Surrogate-model predictions

crystal  space group  system  theory  remark  result
monoclinic ZrO2  -  nearest-neighbour configuration of the Mo_Zr substitutional defect and substitutional Hf on the Zr site  ML-predicted HSE06  shallow levels aren't counted  +2/+1 charge-state transition energy above the VBM 2.72 eV
β-Si3N4  -  Ga on N's site next to Zr on Si's site  ML-HSE06  -  complex binding energy with E_F at the valence band's top 1.68 eV
B1 MgO  -  nearest-neighbour configuration of P on the O sublattice and Ag at a site normally held by Mg  ML-predicted HSE06  -  pair binding energy (Ag_Mg(0) + P_O(0) → Ag_Mg–P_O(0)) 1.43 eV
α-quartz SiO2  P3221  N on O's site next to Nb on Si's site  ML-predicted HSE06  -  binding energy (positive if they attract) (Fermi level at mid-gap) 2.29 eV